These calculated values have been blurred a little, so none is exact.

This section concerns the Ge/Si<sub>0.25</sub>Ge<sub>0.75</sub>(001) heterojunction with an interfacial Ge or Si atom replaced by P (0.79×10¹⁴ cm⁻²) (remark: the alloy is an ordered stand-in), whose segregation energy (from the interior of Si0.25Ge0.75) in approximate DFT (r2SCAN) is 0.0 eV.
Evaluating the segregation energy (from the interior of Si0.5Ge0.5) for Be substituting for Ge or Si at the Si<sub>0.5</sub>Ge<sub>0.5</sub>/Si(001) heterointerface (0.84×10¹⁴ cm⁻²) (remark: the alloy is an ordered stand-in) with approximate DFT (r2SCAN) gives about 0.1 eV.
Approximate DFT (r2SCAN) segregation energy (from the interior of GaAs) for interfacial Cd occupying Al or Ga lattice sites in the Al<sub>0.5</sub>Ga<sub>0.5</sub>As/GaAs(001) heterostructure (1.56×10¹⁴ cm⁻²): 0.00 eV.
Q: What is the approximate hybrid DFT (HSE06) segregation energy (from the interior of GaP) for F as an interstitial at the interface of GaP on Si(001) (1.69×10¹⁴ per cm²)? A: about -0.66 eV.
We consider P in place of As at the interface of In0.25Ga0.75As on GaAs(001) (0.78×10¹⁴ per cm²), for which the approximate DFT (r2SCAN) segregation energy (from the interior of GaAs) is about -0.02 eV.
The predicted segregation energy (from the interior of Si) for Pb_Ge or Pb_Si at the Ge/Si(001) interface (1.69×10¹⁴ cm⁻²), using approximate hybrid DFT (HSE06), is about -0.1 eV.
